Approximate values from a learned model for real and hypothetical materials

[ML-r²SCAN+rVV10] amorphous Zr62Al24Y14 oxide (remark: a learned potential made the glass): mass density (ρ) = 5.0 g/cm3
[ML-r²SCAN+rVV10] monoclinic Ac2Te3H2S2 in C2, #5: effective mass of a hole (m*h) = 0.6 m_0
[ML-r²SCAN+U] tetragonal magnesium difluoride in P42/mnm, #136: electron band mass = 0.5 m_0
[ML-r²SCAN, quasi-harmonic to first order] Mg5Co10Si16 in F-43m: r²SCAN orientation-averaged coefficient of linear thermal expansion at room temperature = 9 ppm/K